Q: What does ML-r2SCAN meta-GGA give for Cs and La on each other's sites in orthorhombic LaCs<sub>3</sub>O<sub>6</sub> [No. 21] (charge: 0)?
A: The energy to exchange two nearby atoms is 1.71 eV.

Q: What does ML-r2SCAN meta-GGA give for orthorhombic CdMgS<sub>2</sub> [No. 33]?
A: The mean lattice thermal conductivity with one isotope of each element at 300 K by the Boltzmann equation in r2SCAN is 6.7 W/(m K).

Q: What does ML-r2SCAN meta-GGA give for a dilute Co solute in Pd [Fm-3m]?
A: The heat of solution from its element is -0.13 eV.

Q: What does ML-r2SCAN+rVV10 with HSE06 band edges give for Ia-3 In2O3(100) on C2/m Sb2AsS2(20-1)?
A: The valence offset (film less substrate) is -2.92 eV.

Task: estimate the ML-r2SCAN+rVV10 with HSE06 band edges result for R-3m Sb<sub>2</sub>Te<sub>3</sub>(0001) contacted by P6<sub>3</sub>/mmc Nb<sub>2</sub>AlC(0001) (remark: this method failed a lab check).
Answer: electron barrier -0.25 eV

Task: estimate the ML-r2SCAN+rVV10 result for cubic Cs<sub>2</sub>SiBr<sub>6</sub> [No. 225].
Answer: electron effective mass 0.44 electron masses

Q: What does ML-RPBE give for the monoclinic Ta<sub>2</sub>SeS<sub>2</sub> (2 0 -1) surface [No. 11]?
A: The adsorption energy of CH3 by RPBE is 0.81 eV.

Q: What does ML-r2SCAN meta-GGA give for orthorhombic Na<sub>2</sub>BeSe<sub>2</sub> [No. 72]?
A: The electronic permittivity by r2SCAN is 4.30.

Q: What does ML-r2SCAN+rVV10 give for the monoclinic Rb<sub>3</sub>Ga<sub>2</sub>AuSe<sub>3</sub>O<sub>4</sub> (2 0 1) surface [No. 12]?
A: The ionization energy is 4.32 eV.

Q: What does ML-HSE06 hybrid DFT give for a K dopant on a Ba site (K<sub>Ba</sub>) in tetragonal BaSm<sub>2</sub>PtO<sub>5</sub> [No. 127] (remark: further charges may be stable; 4f levels left out)?
A: The transition level above valence band (0/-1) is 0.38 eV.

Task: estimate the ML-HSE06 hybrid DFT result for triclinic Si<sub>10</sub>H<sub>10</sub>O<sub>4</sub> [No. 2].
Answer: estimated band gap 3.17 eV

Q: What does ML-r2SCAN meta-GGA give for the hexagonal ZrSrPb (10-13) surface [No. 194]?
A: The work function is 2.93 eV.

Q: What does ML-r2SCAN meta-GGA give for ZrTi6TlC6 [P-1]?
A: The shear modulus is 123 GPa.

Q: What does ML-r2SCAN+rVV10 give for the monoclinic K<sub>3</sub>AlTe<sub>3</sub> (1 0 1) surface [No. 14] (from the bulk band edges)?
A: The ionization energy is 4.12 eV.

Task: estimate the ML-r2SCAN with hybrid band edges result for the 4H-SiC/a-Hf<sub>0.9</sub>Al<sub>0.1</sub>O<sub>1.95</sub> interface (remark: a learned potential made the glass; this method failed a lab check).
Answer: electron barrier 0.94 eV

Q: What does ML-r2SCAN meta-GGA give for the monoclinic Y<sub>2</sub>MnSn<sub>2</sub> (1 0 2) surface [No. 4]?
A: The surface energy is 1.06 J/m².